Estimates from a network trained on simulations for known or invented materials (not calculations)

We ran ML-hybrid DFT (HSE06) on Mg3Sn2GeN6 (P21/m) and found that its estimated band gap is 2.48 eV.
When Co(IO3)4 (P21) is calculated with ML-hybrid DFT (HSE06), the estimated band gap is 3.50 eV.
When MnCaSe3 (C2/m) is calculated with ML-hybrid DFT (HSE06), the estimated band gap is 0.06 eV.
When Nb4GeMoS12 (P-31m) is calculated with ML-hybrid DFT (HSE06), the estimated band gap is 0.00 eV.
When GeTeS4 (P-1) is calculated with ML-G0W0 with spin-orbit coupling, the estimated band gap is 2.61 eV.
We ran ML-hybrid DFT (HSE06) on CoPdAs (Pnma) and found that its estimated band gap is 0.00 eV.
When Li2In2OSe3 (Pm) is calculated with ML-HSE06 with spin-orbit coupling, the estimated band gap is 1.88 eV.
When CeRb2S3 (Cmmm) is calculated with ML-hybrid DFT (HSE06), the estimated band gap is 2.17 eV.
When Ta3Nb2VTe12As6S6 (P6322) is calculated with ML-hybrid DFT (HSE06), the estimated band gap is 0.66 eV.
When Ag3Bi7Te12 (I4/mmm) is calculated with ML-hybrid DFT (HSE06), the estimated band gap is 0.16 eV.
We ran ML-hybrid DFT (HSE06) on Ca3Mn8ZnO20 (P-1) and found that its estimated band gap is 3.19 eV.
We ran ML-hybrid DFT (HSE06) on Li6Al3RhSe6S6 (P-4) and found that its estimated band gap is 1.97 eV.
We ran ML-hybrid DFT (HSE06) on Ca5In4H5Cl9 (Pmc21) and found that its estimated band gap is 2.42 eV.
When Cs2CuO2 (P6/mmm) is calculated with ML-hybrid DFT (HSE06), the estimated band gap is 1.72 eV.
When Mg7Zn3O10 (Cmmm) is calculated with ML-hybrid DFT (HSE06), the estimated band gap is 4.58 eV.
We ran ML-hybrid DFT (HSE06) on TlScMo2O8 (P2/c) and found that its estimated band gap is 3.75 eV.